# A fitted model's guesses for possibly hypothetical materials (not simulated directly)

With ML-HSE06+SOC, we obtain for In0.1875Ga0.8125As/AlAs0.9375P0.0625 on GaAs(110) (remark: this method failed a lab check) a valence band discontinuity ΔE_v (positive if higher in In0.1875Ga0.8125As) of 0.7 eV.
Calculations on GaAsSb (Sb fraction 0.375)/InGaAs (In fraction 0.125) grown on InP(001) with ML-HSE06+SOC (remark: this method failed a lab check) yield a valence band discontinuity ΔE_v (positive if higher in GaAs0.625Sb0.375) of 0.2 eV.
With ML-HSE06+SOC, we obtain for GaAsSb (Sb fraction 0.625)/Hg0.4375Mg0.5625S0.1875Se0.8125 grown on InP(001) (remark: this method failed a lab check) a valence band discontinuity ΔE_v (positive if higher in GaAs0.375Sb0.625) of 1.4 eV.
With ML-HSE06+SOC, we obtain for Zn0.3125Cd0.5Mg0.1875Se/InGaAs (In fraction 0.5) grown on In0.8125Ga0.1875P(001) (remark: this method failed a lab check) a valence band discontinuity ΔE_v (positive if higher in Zn0.3125Cd0.5Mg0.1875Se) of -1.0 eV.
Calculations on In0.1875Al0.8125As0.8125P0.1875/MgS0.875Te0.125 on InP(001) with ML-HSE06+SOC (remark: this method failed a lab check) yield a valence band discontinuity ΔE_v (positive if higher in In0.1875Al0.8125As0.8125P0.1875) of 1.3 eV.
With ML-HSE06+SOC, we obtain for In0.25Al0.125Ga0.625As/In0.8125Al0.1875As0.9375P0.0625 on InP(110) (remark: this method failed a lab check) a valence band discontinuity ΔE_v (positive if higher in In0.25Al0.125Ga0.625As) of 0.0 eV.
With ML-HSE06+SOC, we obtain for In0.1875Ga0.8125As0.5625P0.4375/Al0.6875Ga0.3125As0.1875P0.8125 grown on AlAs0.375P0.625(001) (remark: this method failed a lab check) a valence band discontinuity ΔE_v (positive if higher in In0.1875Ga0.8125As0.5625P0.4375) of 0.7 eV.
With ML-HSE06+SOC, we obtain for In0.4375Al0.5Ga0.0625Sb/InAlSb (In fraction 0.5625) grown on GaSb(001) (remark: this method failed a lab check) a valence band discontinuity ΔE_v (positive if higher in In0.4375Al0.5Ga0.0625Sb) of -0.1 eV.
With ML-HSE06+SOC, we obtain for In0.5Ga0.5As/Zn0.1875Mg0.8125S0.5625Se0.4375 on Al0.6875Ga0.3125As(001) (remark: this method failed a lab check) a valence band discontinuity ΔE_v (positive if higher in In0.5Ga0.5As) of 2.1 eV.
With ML-HSE06+SOC, we obtain for InGaAs (In fraction 0.6875)/germanium grown on In0.375Ga0.625As(001) (remark: this method failed a lab check) a valence band discontinuity ΔE_v (positive if higher in In0.6875Ga0.3125As) of -0.5 eV.
With ML-HSE06+SOC, we obtain for In0.5Al0.375Ga0.125As/In0.5Al0.5As on In0.6875Ga0.3125As(001) (remark: this method failed a lab check) a valence band discontinuity ΔE_v (positive if higher in In0.5Al0.375Ga0.125As) of 0.1 eV.
With ML-HSE06+SOC, we obtain for indium phosphide/In0.9375Al0.0625As0.75P0.25 grown on InP(110) (remark: this method failed a lab check) a valence band discontinuity ΔE_v (positive if higher in InP) of -0.4 eV.
Calculations on GaAsSb (Sb fraction 0.0625)/germanium grown on Si0.93Ge0.07(110) with ML-HSE06+SOC (remark: this method failed a lab check) yield a valence band discontinuity ΔE_v (positive if higher in GaAs0.9375Sb0.0625) of -0.4 eV.
With ML-HSE06+SOC, we obtain for cadmium selenide/InGaAs (In fraction 0.75) grown on InP(001) (remark: this method failed a lab check) a valence band discontinuity ΔE_v (positive if higher in CdSe) of -0.8 eV.
Calculations on In0.6875Ga0.3125As0.25P0.75/GaAsP (P fraction 0.375) grown on GaP(001) with ML-HSE06+SOC (remark: this method failed a lab check) yield a valence band discontinuity ΔE_v (positive if higher in In0.6875Ga0.3125As0.25P0.75) of 0.0 eV.
Calculations on InAlN (In fraction 0.1875)/AlGaN (Al fraction 0.0625) grown on AlN(0001) with ML-HSE06+SOC (remark: this method failed a lab check) yield a valence band discontinuity ΔE_v (positive if higher in In0.1875Al0.8125N) of -0.3 eV.
Calculations on Zn0.375Mg0.625S/ZnS0.25Se0.75 on Si0.25Ge0.75(001) with ML-HSE06+SOC (remark: this method failed a lab check) yield a valence band discontinuity ΔE_v (positive if higher in Zn0.375Mg0.625S) of -1.1 eV.
With ML-HSE06+SOC, we obtain for Al0.375Ga0.625As/Al0.6875Ga0.3125P on GaP(110) (remark: this method failed a lab check) a valence band discontinuity ΔE_v (positive if higher in Al0.375Ga0.625As) of 1.0 eV.
With ML-HSE06+SOC, we obtain for In0.25Ga0.75As0.75Sb0.25/indium phosphide grown on Al0.5625Ga0.4375As0.25Sb0.75(001) (remark: this method failed a lab check) a valence band discontinuity ΔE_v (positive if higher in In0.25Ga0.75As0.75Sb0.25) of 0.6 eV.
Calculations on AlGaP (Al fraction 0.8125)/aluminum phosphide grown on Al0.1875Ga0.8125P(001) with ML-HSE06+SOC (remark: this method failed a lab check) yield a valence band discontinuity ΔE_v (positive if higher in Al0.8125Ga0.1875P) of 0.1 eV.
Calculations on In0.3125Ga0.6875As0.25P0.75/ZnSeTe (Te fraction 0.0625) grown on InP(001) with ML-HSE06+SOC (remark: this method failed a lab check) yield a valence band discontinuity ΔE_v (positive if higher in In0.3125Ga0.6875As0.25P0.75) of 0.5 eV.
Calculations on SiGe (Ge fraction 0.875)/germanium grown on Sn(001) with ML-HSE06+SOC (remark: this method failed a lab check) yield a valence band discontinuity ΔE_v (positive if higher in Si0.125Ge0.875) of 0.0 eV.
Calculations on In0.5Ga0.5As0.9375Sb0.0625/gallium antimonide grown on GaSb(001) with ML-HSE06+SOC (remark: this method failed a lab check) yield a valence band discontinuity ΔE_v (positive if higher in In0.5Ga0.5As0.9375Sb0.0625) of -0.3 eV.
Calculations on AlAs0.4375P0.0625Sb0.5/In0.3125Al0.6875P on GaAs(001) with ML-HSE06+SOC (remark: this method failed a lab check) yield a valence band discontinuity ΔE_v (positive if higher in AlAs0.4375P0.0625Sb0.5) of 1.0 eV.